Estimates from a network trained on simulations for real and hypothetical materials.

Calculations on the Nb–ZnSe(110) interface with ML-r2SCAN yield an interfacial energy γ of 0.3 J m⁻².
With ML-r2SCAN, we obtain for the TaSi2–CdZnTe2(110) interface an interfacial energy γ of 1.6 J m⁻².
Calculations on the Nb3Ga–N-terminated diamond(001) interface with ML-r2SCAN yield an interfacial energy γ of 2.2 J m⁻².
With ML-r2SCAN, we obtain for the LaZn–H-terminated diamond(001) interface an interfacial energy γ of 1.0 J m⁻².